Estimated by a model fitted to DFT

ML-r2SCAN+rVV10 run on Pm-3n V3Sn(100) on P213 RuGe(100) (remark: this method failed a lab check: work of separation) finished: work of separation = 4.6 J m-2
ML-r2SCAN+rVV10 run on Li3Sb(110) on top of Ca3SiO(100) finished: work of separation = 0.9 J m-2